Learned estimates of DFT results for known or invented materials (not simulated directly)

compound, space group, theory, R(550 nm) [%]
Hf9Nb6In2C10, P-62m, ML-DFT-r2SCAN, 48.9
MoCr4La5, P4/mmm, ML-DFT-r2SCAN, 56.3
Zr2TiGa, P4/mmm, ML-DFT-r2SCAN, 55.9
Ni3Al2Si3, R-3m, ML-DFT-r2SCAN, 45.4
Nb4V2GaAg8Mo4, Cm, ML-DFT-r2SCAN, 59.0
Ca6Al2Ag13Rh3, P42/nmc, ML-DFT-r2SCAN, 63.6
CdY5Se4, I4/m, ML-DFT-r2SCAN, 44.1
Tb7MnZn14Ga8Fe4, I4/mmm, ML-DFT-r2SCAN, 55.1